ML estimates for materials that may not exist.

## RaTa2O6 (space group P-31m), (10-11) surface
ML-RPBE results
RPBE adsorption energy of H: 1.39 eV

## gallium arsenide (space group F-43m), (110) surface
ML-r²SCAN results
ΔE_F* (r2SCAN): -0.14 eV

## In2SeY (space group Cmcm), (135) surface
ML-RPBE results
RPBE adsorption energy of O: -0.99 eV

## Cu3Se8 (space group R-3), (10-11) surface
an ML model of the study of adsorption in HSE06 (starting from r2SCAN's structures) results
HSE06-calculated chlorine adsorption energy ΔE_Cl: 0.29 eV